Tm-Ga-Pt compound Tm4GaPt3 [Pmm2, #25] | ML-r2SCAN | Drude plasma frequency: 3.75 eV